{"formula": "RbLiTe5", "sg": "Cm, No. 8", "xc": "ML-r2SCAN+rVV10 shifted to the HSE06 gap", "589 nm absorption coefficient due to k-conserving transitions [per μm]": 34}
{"formula": "Ra2InMoO6", "sg": "I4/mmm, No. 139", "xc": "ML-r2SCAN+U shifted to the HSE06 gap", "589 nm absorption coefficient due to k-conserving transitions [per μm]": 0}
{"formula": "Hg3Sc4O9", "sg": "P21/c, No. 14", "xc": "ML-r2SCAN shifted to the HSE06 gap", "589 nm absorption coefficient due to k-conserving transitions [per μm]": 0}
{"formula": "Rb3ScU2O9", "sg": "P-3m1, No. 164", "xc": "ML-r2SCAN shifted to the HSE06 gap", "589 nm absorption coefficient due to k-conserving transitions [per μm]": 0}
{"formula": "Ba2Sr2P2O", "sg": "I4/mmm", "xc": "ML-r2SCAN+rVV10 shifted to the HSE06 gap", "589 nm absorption coefficient due to k-conserving transitions [per μm]": 6}
{"formula": "H14C16S2Br3", "sg": "P1", "xc": "ML-r2SCAN shifted to the HSE06 gap with spin–orbit coupling", "589 nm absorption coefficient due to k-conserving transitions [per μm]": 1}
{"formula": "Al2Pb3Cl6F6", "sg": "I212121", "xc": "ML-r2SCAN shifted to the HSE06 gap", "589 nm absorption coefficient due to k-conserving transitions [per μm]": 0}
{"formula": "Bi2Zr6O15", "sg": "P-1, No. 2", "xc": "ML-r2SCAN shifted to the HSE06 gap", "589 nm absorption coefficient due to k-conserving transitions [per μm]": 0}